Learned estimates of DFT results for materials that may not exist

[ML-r²SCAN+rVV10] Ge (P63/mmc), sulfur dissolved at low concentration: enthalpy of dissolution of the solute from its elemental form = 0.46 eV
[ML-r2SCAN meta-GGA] body-centered cubic Ta, chromium dissolved at low concentration: enthalpy of dissolution of the solute from its elemental form = 0.47 eV
[ML-r2SCAN meta-GGA] Mn (I-43m), vanadium dissolved at low concentration: enthalpy of dissolution of the solute from its elemental form = -0.43 eV
[ML-r²SCAN+rVV10] Sb (R-3m), cobalt dissolved at low concentration: enthalpy of dissolution of the solute from its elemental form = 1.56 eV